Provenance: each value below was estimated by a machine-learned model emulating the named method, and none was calculated or measured. Some random noise has been added.

The short answer is that the ML-estimated DFT-r2SCAN relaxed work of separation for an overlayer of Ir(111) on ZnAl$_{2}$O$_{4}$(001) with 9.2 B atoms per square nanometre at the buried interface (remark: not checked against measurements) is 1.6 J m-2.
For reference, the ML-estimated DFT-r2SCAN segregation energy (dopant energy at the best interface site minus that inside the semiconductor) for the TiB$_{2}$/Si(111) heterointerface hosting one Zr atom in an interstitial position (remark: an idealized interface) is -1.83 eV.
Note that the ML-estimated DFT-r2SCAN segregation energy for the Nb (bcc)/Ge(111) interface with the Cl_i defect (remark: an idealized interface) is about -3.26 eV.
If you need the binding energy (positive if they attract) (between neutral defects) for a defect pair of Br at the O position and the Co interstitial (Br(O)–Co(i)) in rutile TiO2, ML-estimated DFT-HSE06 gives -0.6 eV.
We report the ML-estimated DFT-HSE06 neutral-interstitial binding energy for a cluster of one Be substituted next to a vacancy in germanium with one Ti atom in an interstitial position attached as 3.2 eV.
[ML-estimated DFT-r2SCAN] The segregation energy per atom (most stable interface position minus a position inside the semiconductor) for an interstitial Sc atom located at the SiGe(100)/ZrVSi boundary (remark: an idealized interface) is -1.01 eV.
Within the ML-estimated DFT-r2SCAN approximation, the segregation energy per atom (most stable interface position minus a position inside the semiconductor) for H at an interstitial site at the plane of contact between Sc and Si(100) (remark: an idealized interface) takes the value -1.8 eV.
Estimated interfacial dopant segregation energy for Se on a host lattice site at the buried interface of Ta-covered Ge(100) (remark: an idealized interface) (ML-estimated DFT-r2SCAN): about -2.5 eV.
ML-estimated DFT-HSE06 puts the binding energy (positive if they attract) (between neutral defects) for the In–Mn complex (In(Al)–Mn(i)) in AlN at 1.1 eV.
The binding energy for neutral pair from neutral constituents (positive if bound) obtained with ML-estimated DFT-HSE06 for a cobalt atom occupying an aluminum lattice site paired with scandium at an interstitial site in rhombohedral LaAlO3 is about 5.7 eV.
In this work, the pair binding energy (neutral pair from neutral constituents, energy released on pairing) for a vanadium-on-Ge substitution neighboring a Na-on-Ge substitution in zinc-blende Si$_{0.5}$Ge$_{0.5}$ (No. 216, an ordered alloy) at the ML-estimated DFT-HSE06 level is 1.86 eV.
The ML-estimated DFT-r2SCAN value of the bulk-to-interface transfer energy (dopant energy at the best interface site minus that in the semiconductor) for Be substituting for Ge where ErAs meets Ge(110) (remark: an idealized interface) is -2.05 eV.
The ML-estimated DFT-r2SCAN number for the relaxed adhesion energy (work per area to split the interface, minimized over which surface keeps the impurity) of Au(001) in contact with ZrSiO$_{4}$(101) across an interface containing 9.1 atoms of H per square nanometre (remark: not checked against measurements) is 0.5 J m-2.
For the total binding energy (fully separated minus clustered, neutral charge states throughout) of a vacancy whose nearest neighbours include four S in silicon-I, ML-estimated DFT-HSE06 yields 10.8 eV.
Turning to the W(110)/NbB(010) stack with 3.6 atoms of C per square nanometre between the layers (remark: not checked against measurements), the ML-estimated DFT-r2SCAN relaxed work of separation (impurity left on the energetically preferred surface) amounts to 3.7 J m-2.
For Ag on Mo's site next to interstitial Sc in 2H-MoS2 (P63/mmc), we find the ML-estimated DFT-HSE06 binding energy (positive = bound) for neutral defects to be about 3.6 eV.
